A fitted model's guesses

Bi4MnS7 (C2/m)
functional: ML-r2SCAN
enthalpy of formation: -0.53 eV atom⁻¹

ZnRbCsPH (Cmc21)
functional: ML-r2SCAN
enthalpy of formation: -0.42 eV atom⁻¹

PtTl2P2S6 (P-3)
functional: ML-r²SCAN+rVV10
enthalpy of formation: -0.43 eV atom⁻¹

Sc2Te3O9 (Pnma)
functional: ML-r2SCAN
enthalpy of formation: -2.08 eV atom⁻¹